A fitted model's guesses for possibly hypothetical materials (not first-principles results):

formula; space group; functional; resistivity at 300 K [μΩ cm]
Sm4Hg3TeSeS2; P1; ML-GGA-PBEsol; 67